# Estimates from a network trained on simulations for real and hypothetical materials

ML-r²SCAN+U run on Na₂TiO₂F (C2/m, monoclinic) finished: phonon free energy Fph(1000 K) = -242 meV atom⁻¹
ML-r²SCAN+U run on Ba4CrSnSO10 (P-1) finished: phonon free energy Fph(1000 K) = -269 meV atom⁻¹
ML-DFT-r2SCAN run on Tl₂SiF₆ (Fm3̄m, cubic) finished: phonon free energy Fph(1000 K) = -359 meV atom⁻¹
ML-r²SCAN+U run on SrCaFe₄O₇ (Cc, monoclinic) finished: phonon free energy Fph(1000 K) = -261 meV atom⁻¹
ML-DFT-r2SCAN run on ScF₃ (P6₃/m, hexagonal) finished: phonon free energy Fph(1000 K) = -247 meV atom⁻¹
ML-r²SCAN+U run on MgFeLuO₄ (Imma, orthorhombic) finished: phonon free energy Fph(1000 K) = -210 meV atom⁻¹
ML-DFT-r2SCAN run on CaFe2 (Fd-3m) finished: phonon free energy Fph(1000 K) = -391 meV atom⁻¹
ML-DFT-r2SCAN run on Lu₂ZnO₄ (Fd3̄m, cubic) finished: phonon free energy Fph(1000 K) = -262 meV atom⁻¹
ML-r²SCAN+U run on IrHfSbO6 (P42nm) finished: phonon free energy Fph(1000 K) = -201 meV atom⁻¹
ML-r²SCAN+rVV10 run on Mg₃MnSe₄ (P4/mmm, tetragonal) finished: phonon free energy Fph(1000 K) = -403 meV atom⁻¹
ML-DFT-r2SCAN run on HoSiGe (Immm) finished: phonon free energy Fph(1000 K) = -407 meV atom⁻¹
ML-DFT-r2SCAN run on Sr₃ZrF₁₀ (Cmcm, orthorhombic) finished: phonon free energy Fph(1000 K) = -299 meV atom⁻¹
ML-DFT-r2SCAN run on Be4C3 (C2/c) finished: phonon free energy Fph(1000 K) = -38 meV atom⁻¹
ML-DFT-r2SCAN run on Ba3Sr2Ca4Ti6O21 (P-1) finished: phonon free energy Fph(1000 K) = -246 meV atom⁻¹
ML-r²SCAN+rVV10 run on CsLaO₂ (R3̄m, rhombohedral) finished: phonon free energy Fph(1000 K) = -389 meV atom⁻¹
ML-r²SCAN+rVV10 run on Cu2PtSe6 (C2/m) finished: phonon free energy Fph(1000 K) = -425 meV atom⁻¹
ML-r²SCAN+U run on PtNdTaO₆ (Cm, monoclinic) finished: phonon free energy Fph(1000 K) = -220 meV atom⁻¹
ML-r²SCAN+rVV10 run on Y4Zn2SeS7 (P21) finished: phonon free energy Fph(1000 K) = -368 meV atom⁻¹
ML-DFT-r2SCAN run on HgCrAlS4 (Imma) finished: phonon free energy Fph(1000 K) = -319 meV atom⁻¹
ML-DFT-r2SCAN run on LaSc(BO₃)₂ (R3̄, rhombohedral) finished: phonon free energy Fph(1000 K) = -160 meV atom⁻¹
ML-r²SCAN+U run on Co2SiO4 (Fd-3m) finished: phonon free energy Fph(1000 K) = -165 meV atom⁻¹
ML-DFT-r2SCAN run on In2C (P-31m) finished: phonon free energy Fph(1000 K) = -377 meV atom⁻¹
ML-DFT-r2SCAN run on ZrRh₂P₂ (P3̄m1, trigonal) finished: phonon free energy Fph(1000 K) = -332 meV atom⁻¹
ML-DFT-r2SCAN run on ordered BTe₀.₃₇₅Se₀.₅₆₂₅S₀.₀₆₂₅ (P1̄, triclinic) finished: phonon free energy Fph(1000 K) = -226 meV atom⁻¹
ML-r²SCAN+U run on FePdPt₂O₆ (Cmmm, orthorhombic) finished: phonon free energy Fph(1000 K) = -190 meV atom⁻¹
ML-DFT-r2SCAN run on LaF₃ (P6₃/m, hexagonal) finished: phonon free energy Fph(1000 K) = -309 meV atom⁻¹
ML-r²SCAN+rVV10 run on K4TiSiF12 (P-1) finished: phonon free energy Fph(1000 K) = -292 meV atom⁻¹
ML-r²SCAN+U+rVV10 run on Cs₂CdO₂ (I4/mmm, tetragonal) finished: phonon free energy Fph(1000 K) = -472 meV atom⁻¹
ML-DFT-r2SCAN run on TiIr₇O₁₆ (Immm, orthorhombic) finished: phonon free energy Fph(1000 K) = -174 meV atom⁻¹
ML-r²SCAN+rVV10 run on Mg₂HgGaTe₅ (Cmc2₁, orthorhombic) finished: phonon free energy Fph(1000 K) = -508 meV atom⁻¹
ML-DFT-r2SCAN run on Mn₂C (P3̄m1, trigonal) finished: phonon free energy Fph(1000 K) = -229 meV atom⁻¹
ML-r²SCAN+rVV10 run on SrYNaTe₂Se (Cmcm, orthorhombic) finished: phonon free energy Fph(1000 K) = -488 meV atom⁻¹